CSeO5 in C2/c; ML-r2SCAN; electron polaron mass 1.87 m_e